Output of a DFT surrogate for possibly hypothetical materials:

Within ML-r2SCAN+rVV10 with HSE06 band edges, monoclinic InNbO₄ (010) covered by cubic K₂Pt (111) is found to have a conduction band lineup (film measured from the substrate) of -0.53 eV.
Within ML-r2SCAN+rVV10 with HSE06 band edges, rhombohedral MoS₂ (0001) covered by monoclinic InNbO₄ (110) is found to have a conduction band lineup (film measured from the substrate) of 1.26 eV.
cubic CaF₂ (111) covered by cubic GaSb (100) was studied in ML-r2SCAN+rVV10 with HSE06 band edges, where its conduction band lineup (film measured from the substrate) equals -2.59 eV.
P63mc InN(10-10) on R-3m Sb2Te3(0001) was studied in ML-r2SCAN+rVV10 with HSE06 band edges, where its conduction band lineup (film measured from the substrate) equals -0.52 eV.
Within ML-r2SCAN+rVV10 with HSE06 band edges, P2/c InNbO4(110) on P-6m2 InSe(0001) is found to have a conduction band lineup (film measured from the substrate) of 1.56 eV.
Within ML-r2SCAN+rVV10 with HSE06 band edges, cubic MgAl₂O₄ (100) covered by rhombohedral NaN₃ (011̄2) is found to have a conduction band lineup (film measured from the substrate) of -0.87 eV.
Within ML-r2SCAN+rVV10 with HSE06 band edges, rhombohedral ZnTiO₃ (0001) covered by trigonal HfS₂ (0001) is found to have a conduction band lineup (film measured from the substrate) of -2.99 eV.
tetragonal Bi₂MgO₆ (110) covered by trigonal SrZn₂As₂ (0001) was studied in ML-r2SCAN+rVV10 with HSE06 band edges, where its conduction band lineup (film measured from the substrate) equals 1.73 eV.
P63/mmc MnTe(11-20) on Fm-3m SrSe(100) was studied in ML-r2SCAN+rVV10 with HSE06 band edges, where its conduction band lineup (film measured from the substrate) equals -1.06 eV.
Within ML-r2SCAN+rVV10 with HSE06 band edges, monoclinic Ga₄GeO₈ (001) covered by GaSe (0001) (P6̄m2) is found to have a conduction band lineup (film measured from the substrate) of 1.08 eV.
Within ML-r2SCAN+rVV10 with HSE06 band edges, orthorhombic BaPdS₂ (110) covered by monoclinic AlGa₃N₄ (010) [wurtzite (11-20)] is found to have a conduction band lineup (film measured from the substrate) of 1.63 eV.
Within ML-r2SCAN+rVV10 with HSE06 band edges, P-3m1 HfS2(0001) on P63mc BeO(0001)A is found to have a conduction band lineup (film measured from the substrate) of -5.64 eV.
P21/c HfO2(10-1) on F-43m GaAs(100) was studied in ML-r2SCAN+rVV10 with HSE06 band edges, where its conduction band lineup (film measured from the substrate) equals 0.79 eV.
Within ML-r2SCAN+rVV10 with HSE06 band edges, tetragonal SrWO₄ (112) covered by monoclinic La₂SiO₅ (100) is found to have a conduction band lineup (film measured from the substrate) of 1.21 eV.
Within ML-r2SCAN+rVV10 with HSE06 band edges, cubic LiI (100) covered by orthorhombic SrN₆ (001) is found to have a conduction band lineup (film measured from the substrate) of -1.58 eV.
orthorhombic Cd₂GeAs₄ (100) covered by cubic AlP (100) was studied in ML-r2SCAN+rVV10 with HSE06 band edges, where its conduction band lineup (film measured from the substrate) equals 0.22 eV.
Within ML-r2SCAN+rVV10 with HSE06 band edges, cubic GeTe (100) covered by orthorhombic BaBr₂ (101) is found to have a conduction band lineup (film measured from the substrate) of 1.86 eV.
Within ML-r2SCAN+rVV10 with HSE06 band edges, orthorhombic Bi₂S₃ (100) covered by hexagonal ZnO (0001)A is found to have a conduction band lineup (film measured from the substrate) of 0.00 eV.
Within ML-r2SCAN+rVV10 with HSE06 band edges, C2/c SnNb2O6(100) on Fm-3m GeTe(111) is found to have a conduction band lineup (film measured from the substrate) of 0.51 eV.
Within ML-r2SCAN+rVV10 with HSE06 band edges, P212121 BaSiO3(001) on I-42m Cu2WS4(001) is found to have a conduction band lineup (film measured from the substrate) of 3.91 eV.
P63mc CdBr2(0001) [4H polytype] on F-43m ScNiBi(110) was studied in ML-r2SCAN+rVV10 with HSE06 band edges, where its conduction band lineup (film measured from the substrate) equals -0.36 eV.
cubic GaAs (100) covered by trigonal BaMg₂P₂ (101̄1), coincidence cell 4 was studied in ML-r2SCAN+rVV10 with HSE06 band edges, where its conduction band lineup (film measured from the substrate) equals -0.32 eV.
rhombohedral CaCO₃ (101̄4) covered by tetragonal BPO₄ (100) was studied in ML-r2SCAN+rVV10 with HSE06 band edges, where its conduction band lineup (film measured from the substrate) equals -0.50 eV.
Fm-3m BaF2(110) on C2/m Al2O3(100) was studied in ML-r2SCAN+rVV10 with HSE06 band edges, where its conduction band lineup (film measured from the substrate) equals -0.14 eV.
cubic La₂Hf₂O₇ (110) covered by tetragonal BaO₂ (001) was studied in ML-r2SCAN+rVV10 with HSE06 band edges, where its conduction band lineup (film measured from the substrate) equals -1.17 eV.
Within ML-r2SCAN+rVV10 with HSE06 band edges, Cmc21 Si2N2O(100) on P-4m2 HgCdTe2(100) [zincblende (110)] is found to have a conduction band lineup (film measured from the substrate) of 3.79 eV.
orthorhombic SrIn₂O₄ (001) covered by tetragonal CuPN₂ (101), coincidence cell 3 was studied in ML-r2SCAN+rVV10 with HSE06 band edges, where its conduction band lineup (film measured from the substrate) equals 1.28 eV.
Within ML-r2SCAN+rVV10 with HSE06 band edges, cubic Xe (100) covered by cubic CdS (110) is found to have a conduction band lineup (film measured from the substrate) of -3.22 eV.
cubic Cu₃VSe₄ (110) covered by cubic CeO₂ (110) was studied in ML-r2SCAN+rVV10 with HSE06 band edges, where its conduction band lineup (film measured from the substrate) equals -0.33 eV.
Within ML-r2SCAN+rVV10 with HSE06 band edges, monoclinic InGa₃N₄ (010) [wurtzite (11-20)] covered by hexagonal YCuO₂ (112̄2) is found to have a conduction band lineup (film measured from the substrate) of 1.77 eV.
Within ML-r2SCAN+rVV10 with HSE06 band edges, tetragonal SrO₂ (001) covered by hexagonal AgCoO₂ (101̄0), coincidence cell 2 is found to have a conduction band lineup (film measured from the substrate) of -2.01 eV.
rhombohedral MgTiO₃ (011̄2) covered by cubic Mg₃P₂ (110) was studied in ML-r2SCAN+rVV10 with HSE06 band edges, where its conduction band lineup (film measured from the substrate) equals 0.04 eV.